Estimates, from a fitted model

# ML-estimated Debye θ [K]; ML-estimated Young's modulus E [GPa]; ML-estimated atomic volume [Å³]; ML-estimated shear modulus μ [GPa]; ML-estimated formation energy [eV/atom]
Ag10As3InS14 | 190 36 22 13.2 -0.19
FeInSc (F-43m, cubic) | 310 120 18.3 44.7 -0.35
Si2Mn3S6 | 290 61 19.9 24.7 -0.94
Y3RbC | 210 48 31 19.2 -0.23
HfCu2Al | 310 150 14.7 59 -0.37
WSn0.05B3.95 | 750 529 8.2 228 -0.23
HgCuSbSe3 | 170 42 25 16.1 -0.26
Cd2CaSb2AsP | 210 59 26 23.2 -0.40
Bi4Ti3Na2O12 | 330 110 13.3 43.1 -2.21
Pt3Gd2O5 | 290 150 13.7 60 -2.03
Pb5MnS2O11 | 220 51 15.7 20.7 -1.50
Ni3Bi4La3 | 200 79 25 29.0 -0.74
Pr2Ge3S | 290 110 23 44.0 -1.16
Mo5AsB2 | 470 330 12.7 125 -0.34
PdW3 | 320 300 15.5 110 0.05
YCuAs1.96P0.04 | 270 100 18.6 38.6 -0.88
MgSb12Ru4 | 270 130 23 50 -0.24
Mg3LaN3 | 540 180 13.9 74 -1.09
Pr0.99Ba0.01InAu2 | 160 68 22 24.1 -0.70
CsInN4H8 | 290 36 11.6 14.2 -0.27
In3Lu4 | 190 80 26 30.8 -0.51
Zn4MnAl (Pbam, orthorhombic) | 360 140 14.8 52 -0.12
W3ZrY2S11 | 290 90 21 35.6 -1.34
DyTm3 | 190 69 30 28.0 -0.09